Crystal, Symmetry, Theory, Remark, Result
a-GeSeS (atomic ratio Ge:Se:S = 54:22:24), -, ML-r2SCAN, a learned potential made the glass, ε(0) 19.9
BaScTlO6, No. 163, ML-r2SCAN, -, ΔEf -1.93 eV atom⁻¹
Ti3Ga4Co8O24, No. 14, "ML-r2SCAN, with HSE06's ε∞", -, total (electronic + ionic) dielectric constant 14.0
Ni3Sn4 (100)/BaTe (100) interface, -, ML-r2SCAN+rVV10, this method failed a lab check, work of separation per unit area 1.17 J/m^2